Neural-network predictions for possibly hypothetical materials:

trigonal CuScS2(11-20)/cubic SnF3(100) by ML-r2SCAN+rVV10 => shortest distance across 2.02 Å
Pm-3m Fe4N(110) on Fm-3m YSb(100) by ML-r2SCAN+rVV10 => shortest distance across 2.58 Å
tetragonal niobium arsenide (001)/tetragonal silver tetrafluoroaurate (100) by ML-r2SCAN+rVV10 => shortest distance across 1.97 Å
cubic strontium telluride (100)/cubic zinc sulfide (100), fit 2 by ML-r2SCAN+rVV10 => shortest distance across 2.72 Å
Fm-3m Au(110) on C2/m TaAs2(20-1) by ML-r2SCAN+rVV10 => shortest distance across 2.44 Å
tetragonal Cu2HgSiTe4(110)/tetragonal zinc cyanamide (110) by ML-r2SCAN+rVV10 => shortest distance across 1.97 Å
orthorhombic scandium monosilicide (010)/rhombohedral KDyS2(0001) by ML-r2SCAN+rVV10 => shortest distance across 3.28 Å
β-Ta2N(11-2-1)/cubic aluminum phosphide (110) by ML-r2SCAN+rVV10 => shortest distance across 2.17 Å